Estimated by a model fitted to DFT

{"formula": "Pmmn TaNi3(010)/Pm-3m Ca3SnO(100)", "xc": "ML-r2SCAN+rVV10", "remark": "this method failed a lab check: work of separation", "work of separation [J/m²]": 1.7}
{"formula": "I4_1md NbAs(001)/I4/mmm Ba2ZnN2(101)", "xc": "ML-r2SCAN+rVV10", "remark": "this method failed a lab check: work of separation", "work of separation [J/m²]": 2.1}
{"formula": "P-3m1 Co2AlSi2(11-20)/Fd-3m LaRh2(111)", "xc": "ML-r2SCAN+rVV10", "work of separation [J/m²]": 2.8}
{"formula": "Pm-3m YPd3(100) on I4/mmm In(101)", "xc": "ML-r2SCAN+rVV10", "work of separation [J/m²]": 3}
{"formula": "I-43d Cu15Si4(110)/Fm-3m Rb2O(110)", "xc": "ML-r2SCAN+rVV10", "remark": "this method failed a lab check: work of separation", "work of separation [J/m²]": 1.5}
{"formula": "R-3m Bi(0001)/P6/mmm ThNi2(0001)", "xc": "ML-r2SCAN+rVV10", "work of separation [J/m²]": 1.9}
{"formula": "I4/mmm Bi2O2Se(112)/I4/mmm BaO2(110)", "xc": "ML-r2SCAN+rVV10", "work of separation [J/m²]": 0.6}
{"formula": "Fm-3m LaBi(100)/Pm-3m Ca3BiN(110)", "xc": "ML-r2SCAN+rVV10", "remark": "this method failed a lab check: work of separation", "work of separation [J/m²]": 0.6}